Machine-learning estimates for materials that may not exist (not calculations).

* Y2CrNiRu2C (space group Cm): ML-r2SCAN meta-GGA transport spin polarization 0 %